CuSiO3·H2O (R-3) by ML-r²SCAN -> hole mass 12.2 m_e